Machine-learning estimates, not calculations

TaC(001) covered by TiAl(101) by ML-r2SCAN+rVV10 (remark: this method has passed no lab check, and failed one on pairs that react) => work of separation W$_{sep}$ 2.73 J/m²
Fd-3m LaRh2(111) on P63/mmc Ru(10-11) by ML-r2SCAN+rVV10 => work of separation W$_{sep}$ 3.66 J/m²
Fm-3m Cu(110) on Pm-3m CsPbBr3(110) by ML-r2SCAN+rVV10 (remark: this method failed a lab check: work of separation) => work of separation W$_{sep}$ 0.71 J/m²
Ba$_{2}$Nb$_{5}$O$_{9}$(001)/ScF$_{3}$(100) interface by ML-r2SCAN+rVV10 (remark: this method failed a lab check: work of separation) => work of separation W$_{sep}$ 0.94 J/m²
Mo$_{5}$Si$_{3}$(101)/Mo$_{3}$Te$_{4}$(10$\bar{1}$1) interface by ML-r2SCAN+rVV10 => work of separation W$_{sep}$ 2.31 J/m²
ZnGa$_{2}$O$_{4}$(111)/B$_{6}$P(01$\bar{1}$2) interface by ML-r2SCAN+rVV10 => work of separation W$_{sep}$ 3.14 J/m²
Cu(111)/AlGaN$_{2}$(110) [wurtzite (10-10)] interface by ML-r2SCAN+rVV10 (remark: this method failed a lab check: work of separation) => work of separation W$_{sep}$ 2 J/m²
K(100)/LaSe(100) interface by ML-r2SCAN+rVV10 => work of separation W$_{sep}$ 0.29 J/m²
Ti$_{3}$Al(0001)/LaZn$_{5}$(11$\bar{2}$1) interface by ML-r2SCAN+rVV10 => work of separation W$_{sep}$ 3.03 J/m²
Ni(100)/Ti$_{2}$C(100) interface by ML-r2SCAN+rVV10 => work of separation W$_{sep}$ 4.14 J/m²
ZrSi$_{2}$(010)/SrSb$_{2}$O$_{6}$(10$\bar{1}$2) interface by ML-r2SCAN+rVV10 (remark: this method failed a lab check: work of separation) => work of separation W$_{sep}$ 2.79 J/m²
Fm-3m Co2FeAl(111) on Fm-3m VN(100) by ML-r2SCAN+rVV10 => work of separation W$_{sep}$ 3.55 J/m²
MgAg(110)/AlN(10$\bar{1}$0) interface by ML-r2SCAN+rVV10 (remark: this method failed a lab check: work of separation) => work of separation W$_{sep}$ 1.59 J/m²
Pm-3m AuZn(110) on P4/mmm CoPt(100) by ML-r2SCAN+rVV10 => work of separation W$_{sep}$ 3.25 J/m²
NbSe$_{2}$(0001)/YVO$_{4}$(110) interface by ML-r2SCAN+rVV10 (remark: this method failed a lab check: work of separation) => work of separation W$_{sep}$ 0.36 J/m²
ZrSi$_{2}$(010)/Nb$_{3}$Si(100) interface by ML-r2SCAN+rVV10 => work of separation W$_{sep}$ 4.02 J/m²
SrNbO$_{3}$(100)/SrTe(100) interface by ML-r2SCAN+rVV10 (remark: this method failed a lab check: work of separation) => work of separation W$_{sep}$ 0.64 J/m²
TiGa$_{3}$(101)/SnS$_{2}$(0001) interface by ML-r2SCAN+rVV10 (remark: this method failed a lab check: work of separation) => work of separation W$_{sep}$ 1.7 J/m²
Pm-3m NiAl(110) on Pnma FeB(001) by ML-r2SCAN+rVV10 => work of separation W$_{sep}$ 2.9 J/m²
β-Co(100)/Si(100) interface by ML-r2SCAN+rVV10 (remark: this method failed a lab check: work of separation) => work of separation W$_{sep}$ 3.48 J/m²
LaPb$_{3}$(111)/PrMg$_{2}$(111) interface by ML-r2SCAN+rVV10 => work of separation W$_{sep}$ 1.59 J/m²
LaMg(100)/TbZn(100) interface by ML-r2SCAN+rVV10 => work of separation W$_{sep}$ 2.08 J/m²
Co$_{2}$MnSi(111)/AlAs(111)A interface by ML-r2SCAN+rVV10 (remark: this method failed a lab check: work of separation) => work of separation W$_{sep}$ 2.69 J/m²
ThNi$_{2}$(10$\bar{1}$1)/HoMg(110) interface by ML-r2SCAN+rVV10 => work of separation W$_{sep}$ 2.5 J/m²
GaF$_{3}$(0001)/AlPO$_{4}$(0001) interface by ML-r2SCAN+rVV10 => work of separation W$_{sep}$ 3.04 J/m²
SrPd$_{2}$(110)/NdPt$_{2}$(110) interface by ML-r2SCAN+rVV10 => work of separation W$_{sep}$ 3.25 J/m²
Ti$_{4}$O$_{5}$(101)/Ta$_{6}$S(001) interface by ML-r2SCAN+rVV10 => work of separation W$_{sep}$ 3.79 J/m²
ScSi(001)/AlSb(110) interface by ML-r2SCAN+rVV10 (remark: this method failed a lab check: work of separation) => work of separation W$_{sep}$ 1.23 J/m²
Pm-3m ThTe(111) on Pm-3m NbRh3(100) by ML-r2SCAN+rVV10 => work of separation W$_{sep}$ 3.84 J/m²
ZrGe$_{2}$(001)/Zr(10$\bar{1}$1) interface by ML-r2SCAN+rVV10 => work of separation W$_{sep}$ 3.69 J/m²
Zr$_{2}$Se(100)/ZrTe$_{2}$(0001) interface by ML-r2SCAN+rVV10 => work of separation W$_{sep}$ 0.75 J/m²
LaPb$_{3}$(110)/SrHCl(001) interface by ML-r2SCAN+rVV10 (remark: this method failed a lab check: work of separation) => work of separation W$_{sep}$ 0.38 J/m²